Rough figures, taken from calculations and perturbed at random

Compound, Symmetry, System, Functional, Remark, Result
baddeleyite (ZrO2), -, aluminum–aluminum complex (AlZr–AlZr), approximate hybrid DFT (HSE06), the host may rearrange around Al_Zr–Al_Zr(+1); a lower state of Al_Zr–Al_Zr(+1) may be missing, charge-state transition level (+1/0) referenced to the VBM 1.46 eV
α-Al2O3, -, germanium–lanthanum complex (GeAl–LaAl), approximate hybrid DFT (HSE06), -, charge-state transition level (+3/+2) referenced to the VBM -0.01 eV
cubic Sc2O3, -, fluorine–zirconium complex (FO–ZrSc), approximate hybrid DFT (HSE06), -, charge-state transition level (0/−1) referenced to the VBM 4.95 eV
anatase TiO2, I4_1/amd, yttrium–yttrium complex (YTi–YTi), approximate hybrid DFT (HSE06), the host may rearrange around Y_Ti–Y_Ti(+2); the host may rearrange around Y_Ti–Y_Ti(+1), charge-state transition level (+2/+1) referenced to the VBM 0.85 eV
c-Si, -, substitutional selenium (SeSi), approximate hybrid DFT (HSE06), -, charge-state transition level (+2/+1) referenced to the VBM 0.7 eV
zinc-blende BAs, -, arsenic on the boron site (AsB), approximate hybrid DFT (HSE06), -, charge-state transition level (+1/0) referenced to the VBM 1.44 eV
wurtzite AlN, P6_3mc, zirconium–nitrogen complex (Zr(Al)–N(i)), approximate hybrid DFT (HSE06), -, charge-state transition level (0/−2) referenced to the VBM 3.9 eV
monoclinic HfZrO4, Pc, "magnesium–yttrium complex (MgHf–YHf), long-range-ordered alloy", approximate hybrid DFT (HSE06), the host may rearrange around Mg_Hf–Y_Hf(+1); Mg_Hf–Y_Hf can rearrange into a lower defect, charge-state transition level (+1/0) referenced to the VBM 0.15 eV
cubic Y2O3, Ia-3, substitutional fluorine impurity at the oxygen site (FO), approximate hybrid DFT (HSE06), -, charge-state transition level (+1/−1) referenced to the VBM 4.79 eV
cubic GaAs, -, arsenic–carbon complex (AsGa–CAs), approximate hybrid DFT (HSE06), -, charge-state transition level (+1/0) referenced to the VBM 0.96 eV
monoclinic HfO2, -, barium–sulfur complex (BaHf–SO), approximate hybrid DFT (HSE06), -, charge-state transition level (0/−2) referenced to the VBM 2.79 eV
β-Ga2O3, -, substitutional magnesium impurity at the gallium site (MgGa), approximate hybrid DFT (HSE06), -, charge-state transition level (0/−1) referenced to the VBM 0.82 eV
zinc-blende SiGe, F-43m, "Sb on Si's site next to a vacancy of Si, an ordered alloy", approximate hybrid DFT (HSE06), Sb_Si–v_Si(-1) can rearrange into a lower defect; Sb_Si–v_Si(-2) can rearrange into a lower defect; Sb_Si–v_Si can rearrange into a lower defect, charge-state transition level (−1/−2) referenced to the VBM 0.86 eV
4H-SiC, -, beryllium–oxygen complex (Be(Si)–O(i)), approximate hybrid DFT (HSE06), Be_Si–O_i can rearrange into a lower defect; at or just beyond a band edge in HSE06, charge-state transition level (+1/0) referenced to the VBM -0.4 eV
alpha-quartz SiO2, P3_221, carbon–lithium complex (C(O)–Li(i)), approximate hybrid DFT (HSE06), C_O–Li_i(+1) is lower with its parts further apart, charge-state transition level (+1/0) referenced to the VBM 3.24 eV
sinoite (Si2N2O), -, vacancy–vacancy complex (VO–VO), approximate hybrid DFT (HSE06), -, charge-state transition level (−1/−2) referenced to the VBM 5.05 eV
diamond (C), -, substitutional oxygen (OC), approximate hybrid DFT (HSE06), -, charge-state transition level (+1/0) referenced to the VBM 1.73 eV
bixbyite In2O3, Ia-3, Hf on In's site next to Mo on In's site, approximate hybrid DFT (HSE06), -, charge-state transition level (+3/+2) referenced to the VBM 2.45 eV
HfSiO4, I41/amd, La on Hf's site next to Si on Hf's site, approximate hybrid DFT (HSE06), the host may rearrange around La_Hf–Si_Hf(+1), charge-state transition level (+2/+1) referenced to the VBM 0.68 eV
2H-WSe2, -, niobium–phosphorus complex (NbW–PSe), approximate hybrid DFT (HSE06), -, charge-state transition level (−1/−2) referenced to the VBM 0.69 eV
monoclinic InGaZnO4, P2/m, "fluorine–fluorine complex (F(i)–F(i)), long-range-ordered alloy", approximate hybrid DFT (HSE06), -, charge-state transition level (0/−2) referenced to the VBM 2.19 eV
rutile SnO2, P42/mnm, Si on Sn's site, approximate hybrid DFT (HSE06), -, charge-state transition level (+1/0) referenced to the VBM 0.41 eV
wurtzite GaN, -, carbon–phosphorus complex (CGa–PN), approximate hybrid DFT (HSE06), C_Ga–P_N(+5) may not be converged; C_Ga–P_N(+1) can rearrange into a lower defect; C_Ga–P_N can rearrange into a lower defect, charge-state transition level (+5/+1) referenced to the VBM 0.48 eV
β-Si3N4, -, germanium–vacancy complex (GeSi–VSi), approximate hybrid DFT (HSE06), Ge_Si–v_Si(-4) may not be converged; Ge_Si–v_Si can rearrange into a lower defect, charge-state transition level (−2/−4) referenced to the VBM 2.98 eV
alpha-CaF2, -, lanthanum–oxygen complex (LaCa–OF), approximate hybrid DFT (HSE06), the host may rearrange around La_Ca–O_F(+2), charge-state transition level (+2/+1) referenced to the VBM 1.55 eV